Surrogate-model predictions for real and hypothetical materials (not simulated directly).

Crystal & Theory & Density [g/cm³] \\
\hline
amorphous Ga35Sb38Se27 & an ML model of a learned potential & 5.24 \\
melt-quenched amorphous Te79Al15Ge6 & an ML model of a learned potential & 5.25 \\
melt-quenched amorphous SiO2-La2O3-Al2O3 (25.2 mol% La2O3 and 23 mol% Al2O3, balance SiO2) & an ML model of a learned potential & 4.03 \\
melt-quenched amorphous Si0.79Ta0.21O1.35N0.5 & an ML model of a learned potential & 3.66 \\
melt-quenched amorphous Si0.89Ge0.11O1.85N0.1 & an ML model of a learned potential & 2.36 \\
amorphous As23Ge18Si11Se48 & an ML model of a learned potential & 4.03 \\
melt-quenched amorphous S57Te17Si14Sb12 & an ML model of a learned potential & 3.15 \\
melt-quenched amorphous Se52Si24Te20Ga4 & an ML model of a learned potential & 3.68 \\
melt-quenched amorphous Se64As23Ge7Sb6 & an ML model of a learned potential & 4.31 \\
melt-quenched amorphous Sc2O3-Ta2O5-Al2O3-TiO2 (40.4 mol% Ta2O5, 9.6 mol% Al2O3 and 7.7 mol% TiO2, balance Sc2O3) & an ML model of a learned potential & 5.54 \\
melt-quenched amorphous Se86Ge14 & an ML model of a learned potential & 4.00 \\
melt-quenched amorphous Si0.51Ti0.31Ta0.18O1.18N0.61 & an ML model of a learned potential & 4.13 \\